Values estimated by a neural network.

When a cubic LuMg(100) contact on orthorhombic BaTiO3(100) is calculated with ML-r²SCAN+rVV10 with HSE06 band edges (remark: this method failed a lab check), the Schottky barrier to the conduction band is 0.2 eV.
We ran ML-r²SCAN+rVV10 with HSE06 band edges on a hexagonal Mg(10-11) contact on cubic YPtSb(100) (remark: this method failed a lab check) and found that its Schottky barrier to the conduction band is 0.6 eV.
When a cubic LaB6(111) contact on hexagonal ZnS(0001)A is calculated with ML-r²SCAN+rVV10 with HSE06 band edges (remark: this method failed a lab check), the Schottky barrier to the conduction band is 1.4 eV.
When P-3m1 Sc2C(10-10) on I-4 Cu2ZnGeTe4(001) is calculated with ML-r²SCAN+rVV10 with HSE06 band edges (remark: this method failed a lab check), the Schottky barrier to the conduction band is 0.0 eV.
We ran ML-r²SCAN+rVV10 with HSE06 band edges on P-31c Ti6O(0001) on Fm-3m CaS(100) (remark: this method failed a lab check) and found that its Schottky barrier to the conduction band is 0.1 eV.
We ran ML-r²SCAN+rVV10 with HSE06 band edges on an orthorhombic ZrSi2(001) contact on orthorhombic CaSnO3(001), fit 2 (remark: this method failed a lab check) and found that its Schottky barrier to the conduction band is 0.2 eV.
We ran ML-r²SCAN+rVV10 with HSE06 band edges on C2/c Pd5B2(201) on Fm-3m LiBr(110) (remark: this method failed a lab check) and found that its Schottky barrier to the conduction band is 3.1 eV.
When an orthorhombic TiGe2(001) contact on tetragonal LaCuOS(102) is calculated with ML-r²SCAN+rVV10 with HSE06 band edges (remark: this method failed a lab check), the Schottky barrier to the conduction band is 1.6 eV.
When R-3m MoB2(10-14) on I4/mmm Ba2HfS4(001) is calculated with ML-r²SCAN+rVV10 with HSE06 band edges (remark: this method failed a lab check), the Schottky barrier to the conduction band is -0.6 eV.
We ran ML-r²SCAN+rVV10 with HSE06 band edges on R-3m As(0001) on Pnma MoO3(100) (remark: this method failed a lab check) and found that its Schottky barrier to the conduction band is 0.3 eV.
When a tetragonal TaO2(110) contact on tetragonal SnO2(100), fit 2 is calculated with ML-r²SCAN+rVV10 with HSE06 band edges (remark: this method failed a lab check), the Schottky barrier to the conduction band is -0.5 eV.
We ran ML-r²SCAN+rVV10 with HSE06 band edges on a tetragonal NbRu(101) contact on trigonal BaMg2Sb2(0001) (remark: this method failed a lab check) and found that its Schottky barrier to the conduction band is 0.3 eV.
We ran ML-r²SCAN+rVV10 with HSE06 band edges on Fd-3m HfW2(110) on Fm-3m Ar(110) (remark: this method failed a lab check) and found that its Schottky barrier to the conduction band is 3.1 eV.
When a cubic LaPd3(110) contact on rhombohedral KNdS2(10-14) is calculated with ML-r²SCAN+rVV10 with HSE06 band edges (remark: this method failed a lab check; 4f levels left out), the Schottky barrier to the conduction band is 0.8 eV.
We ran ML-r²SCAN+rVV10 with HSE06 band edges on Fd-3m ZrW2(110) on Fd-3m La2Hf2O7(110) (remark: this method failed a lab check) and found that its Schottky barrier to the conduction band is 1.8 eV.
When P42/mnm MoO2(101) on F-43m ZnS(111)A, fit 3 is calculated with ML-r²SCAN+rVV10 with HSE06 band edges (remark: this method failed a lab check), the Schottky barrier to the conduction band is 1.3 eV.
We ran ML-r²SCAN+rVV10 with HSE06 band edges on a cubic Co2MnSn(110) contact on trigonal SrMg2Bi2(10-11) (remark: this method failed a lab check) and found that its Schottky barrier to the conduction band is 0.5 eV.
When Pm-3n Mo3Si(110) on Fm-3m ZrO2(111) is calculated with ML-r²SCAN+rVV10 with HSE06 band edges (remark: this method failed a lab check), the Schottky barrier to the conduction band is 1.2 eV.
When an orthorhombic CuTe(001) contact on hexagonal BaAgP(0001) is calculated with ML-r²SCAN+rVV10 with HSE06 band edges (remark: this method failed a lab check), the Schottky barrier to the conduction band is 0.9 eV.
When a rhombohedral As(0001) contact on tetragonal CuGaS2(110) is calculated with ML-r²SCAN+rVV10 with HSE06 band edges (remark: this method failed a lab check), the Schottky barrier to the conduction band is 1.1 eV.
When Fm-3m Cu(111) on Fm-3m TmN(100) is calculated with ML-r²SCAN+rVV10 with HSE06 band edges (remark: this method failed a lab check; 4f levels left out), the Schottky barrier to the conduction band is -0.1 eV.
We ran ML-r²SCAN+rVV10 with HSE06 band edges on a hexagonal Ta2GaC(0001) contact on monoclinic PrCuS2(001) (remark: this method failed a lab check; 4f levels left out) and found that its Schottky barrier to the conduction band is 0.9 eV.
We ran ML-r²SCAN+rVV10 with HSE06 band edges on a cubic LaZn(100) contact on tetragonal ZnSiAs2(110) (remark: this method failed a lab check) and found that its Schottky barrier to the conduction band is 0.8 eV.
When P4/nmm HfSiS(001) on Aem2 Bi2TeO5(100) is calculated with ML-r²SCAN+rVV10 with HSE06 band edges (remark: this method failed a lab check), the Schottky barrier to the conduction band is 1.0 eV.
When an orthorhombic TiSi(110) contact on orthorhombic CaSO4(010) is calculated with ML-r²SCAN+rVV10 with HSE06 band edges (remark: this method failed a lab check), the Schottky barrier to the conduction band is 3.1 eV.
We ran ML-r²SCAN+rVV10 with HSE06 band edges on a cubic Pt(110) contact on orthorhombic Sn2S3(001) (remark: this method failed a lab check) and found that its Schottky barrier to the conduction band is 0.6 eV.
When Fm-3m Ag(110) on P-4m2 HgCdTe2(100) [zincblende (110)] is calculated with ML-r²SCAN+rVV10 with HSE06 band edges (remark: this method failed a lab check), the Schottky barrier to the conduction band is -0.1 eV.
When I4/m Nb5Te4(100) on I4/mcm CsN3(110) is calculated with ML-r²SCAN+rVV10 with HSE06 band edges (remark: this method failed a lab check), the Schottky barrier to the conduction band is 4.1 eV.
We ran ML-r²SCAN+rVV10 with HSE06 band edges on a hexagonal AuSn(10-11) contact on hexagonal Sc2O2S(0001) (remark: this method failed a lab check) and found that its Schottky barrier to the conduction band is 1.2 eV.
When a cubic TiN(100) contact on BaCl2(010) (Pnnm) is calculated with ML-r²SCAN+rVV10 with HSE06 band edges (remark: this method failed a lab check), the Schottky barrier to the conduction band is 1.4 eV.
We ran ML-r²SCAN+rVV10 with HSE06 band edges on a cubic Ag(111) contact on SnSe(010) (Cmcm) (remark: this method failed a lab check) and found that its Schottky barrier to the conduction band is 0.1 eV.
We ran ML-r²SCAN+rVV10 with HSE06 band edges on a cubic Cu(110) contact on tetragonal InGaSb2(112) [zincblende (110)] (remark: this method failed a lab check) and found that its Schottky barrier to the conduction band is 0.0 eV.